Machine-learning estimates, not calculations

Crystal  Space group  System  Functional  Migration barrier [eV]
anatase titanium dioxide  -  diffusion of interstitial Fe, q=+4  ML-estimated HSE  1.05
Ge  Fd-3m  Cl migration by the interstitial mechanism, diamond-cubic, charge -1  ML-r²SCAN  1.11
GaP  F-43m  Sb migration by the interstitial mechanism, zinc-blende, charge +1  ML-estimated HSE  0.96
C  Fd-3m  Cr migration by the vacancy mechanism, diamond-cubic, on C's site, paired with a vacancy of C, charge -2  surrogate r²SCAN  7.49
zinc-blende gallium antimonide  -  diffusion of interstitial Ca, q=+2  surrogate r²SCAN  1.27
zinc-blende aluminum arsenide  -  diffusion of the P_Al-V_Al complex, q=-1  ML-estimated r²SCAN  2.5
4H-silicon carbide  -  vacancy-mediated vanadium diffusion on the Si sublattice, q=-1  estimated r²SCAN  4.45
LaAlO3  R-3c  S migration by the interstitial mechanism, rhombohedral, charge +2  surrogate r²SCAN  1.59